SrLa4S4Cl2O2 (space group Pnma), at 300 K
functional: ML-r²SCAN
isotopically pure lattice thermal conductivity: 1.60 W/(m K)

barium chromium oxide (BaCr$_2$O$_4$) (space group Pmmn), at 300 K
functional: ML-r2SCAN+U
isotopically pure lattice thermal conductivity: 15.3 W/(m K)

Rb2KAu3As2 (space group R-3m)
functional: ML-r2SCAN+rVV10
mean lattice thermal conductivity with one isotope of each element at 300 K by the Boltzmann equation in r2SCAN: 0.61 W/(m K)

potassium iron cobalt oxide (K$_8$Fe$_7$CoO$_{16}$) (space group P4/nmm), at 300 K
functional: ML-r2SCAN+U
isotopically pure lattice thermal conductivity: 2.62 W/(m K)

GaAlP2 (space group Fdd2)
functional: ML-r2SCAN+rVV10
mean lattice thermal conductivity with one isotope of each element at 300 K by the Boltzmann equation in r2SCAN: 41 W/(m K)

KBiW2O8 (space group C2/c), at 300 K
functional: ML-r²SCAN
isotopically pure lattice thermal conductivity: 1.46 W/(m K)

CaMnHf2Se6 (space group Fdd2), at 300 K
functional: ML-r²SCAN
isotopically pure lattice thermal conductivity: 1.32 W/(m K)

C$_{22}$H$_{12}$S (space group P2$_1$), temperature: 300
functional: ML-r2SCAN+rVV10
mean lattice thermal conductivity with one isotope of each element at 300 K by the Boltzmann equation in r2SCAN: 1.84 W/(m K)

strontium tin vanadium oxide (SrSnV$_2$O$_8$) (space group C2/c), temperature: 300
functional: ML-r²SCAN
mean lattice thermal conductivity with one isotope of each element at 300 K by the Boltzmann equation in r2SCAN: 2.04 W/(m K)

MgSc$_3$Ta$_3$Cu$_2$O$_{15}$ (space group P$\bar{1}$), at 300 K
functional: ML-r2SCAN+U
isotopically pure lattice thermal conductivity: 4.1 W/(m K)

copper gold aluminum telluride (CuAuAl$_2$Te$_4$) (space group I$\bar{4}$), temperature: 300
functional: ML-r²SCAN
mean lattice thermal conductivity with one isotope of each element at 300 K by the Boltzmann equation in r2SCAN: 1.26 W/(m K)

SrSn2Sb2Mo6Se8 (space group C2/c), at 300 K
functional: ML-r2SCAN+rVV10
isotopically pure lattice thermal conductivity: 1.12 W/(m K)

alpha-GdB$_3$O$_6$, at 300 K
functional: ML-r²SCAN
isotopically pure lattice thermal conductivity: 4.7 W/(m K)

Tb3PS3 (space group Pnma), at 300 K
functional: ML-r²SCAN
isotopically pure lattice thermal conductivity: 3.5 W/(m K)

platinum tin oxide (PtSnO) (space group Pca2$_1$), temperature: 300
functional: ML-r²SCAN
mean lattice thermal conductivity with one isotope of each element at 300 K by the Boltzmann equation in r2SCAN: 13.3 W/(m K)

thallium samarium fluoride (TlSmF$_4$) (space group Pnma), at 300 K
functional: ML-r²SCAN
isotopically pure lattice thermal conductivity: 1.20 W/(m K)

CdZn2O3 (space group Imm2)
functional: ML-r²SCAN
mean lattice thermal conductivity with one isotope of each element at 300 K by the Boltzmann equation in r2SCAN: 15.7 W/(m K)

Al$_7$P$_5$Se$_3$ (space group P3m1), temperature: 300
functional: ML-r2SCAN+rVV10
mean lattice thermal conductivity with one isotope of each element at 300 K by the Boltzmann equation in r2SCAN: 23.2 W/(m K)

ZrBe$_4$CN$_4$O$_2$ (space group Cm), at 300 K
functional: ML-r²SCAN
isotopically pure lattice thermal conductivity: 14.8 W/(m K)

NeKNaMg$_2$P$_4$ (space group Cm), at 300 K
functional: ML-r²SCAN
isotopically pure lattice thermal conductivity: 2.10 W/(m K)

potassium molybdenum oxide (K$_7$Mo$_3$O$_{13}$) (space group P$\bar{1}$), at 300 K
functional: ML-r2SCAN+U
isotopically pure lattice thermal conductivity: 0.61 W/(m K)

YScGa2Sb2As2 (space group P-4m2), temperature: 300
functional: ML-r2SCAN+rVV10
mean lattice thermal conductivity with one isotope of each element at 300 K by the Boltzmann equation in r2SCAN: 4.0 W/(m K)

Sr3V2O8 (space group P21/c), temperature: 300
functional: ML-r²SCAN
mean lattice thermal conductivity with one isotope of each element at 300 K by the Boltzmann equation in r2SCAN: 1.21 W/(m K)

lead magnesium oxide (PbMg$_2$O$_4$) (space group Ama2)
functional: ML-r²SCAN
mean lattice thermal conductivity with one isotope of each element at 300 K by the Boltzmann equation in r2SCAN: 7.4 W/(m K)